Machine-learning estimates, not calculations

1. α-quartz SiO2, hydrogen atom at an interstitial site beside an yttrium atom occupying a silicon site: ML-HSE06 (remark: shallow levels aren't counted) E(+2/+1) − E_VBM 0.21 eV